Estimates, from a fitted model

Columns: ML-estimated band gap [eV]; ML-estimated Debye temperature θ_D [K]
Tl$_{2}$SeBr$_{6}$ | 2.04 124
Ho$_{2}$GeO$_{5}$ | 5.50 383
K$_{3}$Pr(AsSe$_{4}$)$_{2}$ | 1.67 161
SrSe$_{2}$ (C2/c) | 1.73 229
lithium hafnate (Li$_{2}$HfO$_{3}$) (Pnma) | 5.85 491
SrTlAuGeSe$_{4}$ | 1.61 159
HgAg$_{3}$AsS$_{5}$ | 1.59 183
Cs2SnBr3.76Cl2.24 | 3.49 118
AlAs0.9Sb0.1 | 1.93 378
NdBiW$_{2}$O$_{9}$ | 3.30 311
Ge$_{3}$WO$_{6}$ | 2.42 316
BiSbSe$_{2}$O | 0.69 184
Rb$_{2}$B$_{2.91}$Co$_{0.09}$SbO$_{8}$ | 3.22 380
CaGdAgSe$_{3}$ | 2.11 221
Ti0.95Zr0.05S2 | 0.79 328
FeSiN$_{2}$ | 2.00 692